These calculated values have been blurred a little, so none is exact

hexagonal La₂O₃ in P3̄m1, substitutional Al on the La site neighboring substitutional Ge on the La site
functional: approximate DFT-HSE06
transition level above valence band (-1/-3): 4.04 eV

alpha-quartz SiO2 in P3221, Al on Si's site next to interstitial Na
functional: approximate DFT-HSE06
remark: the host may rearrange around Al_Si–Na_i(-2); some electrons of Al_Si–Na_i(-2) may be the host's own; the host may rearrange around Na_i(-1)
binding energy (positive if they attract) (Fermi level at the conduction band's bottom): -0.29 eV

zinc-blende GaAs, As-on-Ga antisite defect
functional: approximate DFT-HSE06
transition level above valence band (+1/0): 0.5 eV

beta-Si₃N₄, substitutional Ge on the Si site neighboring a Si vacancy
functional: approximate DFT-HSE06
remark: Ge_Si–v_Si can rearrange into a lower defect; v_Si can rearrange into a lower defect
binding energy (positive if they attract) (Ge_Si(0) + v_Si(-2) → Ge_Si–v_Si(-2)): 0.56 eV

monoclinic ZrO2 in P21/c, Si on Zr's site next to Ta on Zr's site
functional: approximate DFT-HSE06
binding energy (positive if they attract) (between neutral defects): 0.43 eV

4H-SiC, Si-on-C antisite defect neighboring the O interstitial
functional: approximate DFT-HSE06
remark: the host may rearrange around Si_C–O_i(+4); Si_C–O_i(+4) may not be converged
transition level above valence band (+4/+2): 0.43 eV

HfZrO4 in Pc, Al on Zr's site next to W on Hf's site, an ordered alloy
functional: approximate DFT-HSE06
binding energy (positive if they attract) (Al_Zr(-1) + W_Hf(-2) → Al_Zr–W_Hf(-3)): -0.03 eV

monoclinic HfO₂ in P2₁/c, substitutional C on the O site neighboring substitutional Lu on the Hf site
functional: approximate DFT-HSE06
remark: the host may rearrange around C_O–Lu_Hf(+5); C_O–Lu_Hf(+5) may not be converged; the host may rearrange around C_O(+6); C_O(+6) may not be converged
binding energy (positive if they attract) (C_O(+6) + Lu_Hf(-1) → C_O–Lu_Hf(+5)): 1.87 eV

cubic Cu₂O in Pn3̄m, substitutional Na on the Cu site neighboring the H interstitial
functional: approximate DFT-HSE06
remark: Na_Cu–H_i(-1) is lower with its parts further apart
transition level above valence band (0/-1): 1.3 eV

c-Si, substitutional Ag dopant neighboring the H interstitial
functional: approximate DFT-HSE06
transition level below conduction band (+1/0): 1.03 eV

BN in F-43m, S on N's site next to Si on B's site
functional: approximate DFT-HSE06
binding energy (positive if they attract) (S_N(+1) + Si_B(+1) → S_N–Si_B(+2)): -1.91 eV

3C-GaP, substitutional Zn on the Ga site neighboring a P vacancy
functional: approximate DFT-HSE06
remark: v_P can rearrange into a lower defect
binding energy (positive if they attract) (Zn_Ga(-1) + v_P(-1) → Zn_Ga–v_P(-2)): -0.13 eV

corundum (Al₂O₃), substitutional C on the O site neighboring substitutional Si on the Al site
functional: approximate DFT-HSE06
remark: the host may rearrange around C_O–Si_Al(+7); C_O–Si_Al(+7) may not be converged; C_O(+6) may not be converged
binding energy (positive if they attract) (Fermi level at the valence band's top): -2.35 eV

wurtzite AlN, substitutional Li on the Al site neighboring the H interstitial
functional: approximate DFT-HSE06
binding energy (positive if they attract) (Li_Al(-1) + H_i(+1) → Li_Al–H_i(0)): 2.29 eV

monoclinic Ga₂O₃, substitutional In on the Ga site neighboring substitutional Ti on the Ga site
functional: approximate DFT-HSE06
transition level above valence band (+1/0): 4.01 eV

bulk 2H-WS₂, interstitial F (Fᵢ) diffusion, q = -1
functional: approximate DFT-r2SCAN
remark: r2SCAN's barrier changed by -0.12 eV from the smaller supercell to the larger, so it may not be converged in the cell's size
migration barrier (within the (0 0 1) plane): 1.29 eV